Surrogate-model predictions

## β-Si3N4, Ag-on-Si substitution as a nearest neighbour of the Zr-on-Si substitution
surrogate HSE06 results
binding energy (positive if they attract) (Ag_Si(-1) + Zr_Si(0) → Ag_Si–Zr_Si(-1)): 0.49 eV

## Hf0.5Zr0.5O2 in hafnia's polar orthorhombic form, with Hf and Zr in alternate (001) planes, single Al atom replacing Zr and Na at a site normally held by Zr side by side
estimated HSE06 results
remark: shallow levels aren't counted
location of ε(-2/-4) above the valence band edge: 2.07 eV

## bixbyite In2O3, Re in place of one In atom paired with S substituting for O
ML-predicted HSE06 results
remark: shallow levels aren't counted
ε(+6/+4) − E_V: 0.57 eV

## quartz (SiO2) [P3221], carbon replacing an oxygen atom paired with cadmium in place of one silicon atom
estimated HSE06 results
stabilization energy of the pair in C_O(0) + Cd_Si(-1) → C_O–Cd_Si(-1): 2.86 eV